MgBe2Zn2O5 in I-4m2 by ML-r²SCAN + SOC → valence-band spin splitting Δv 0.03 meV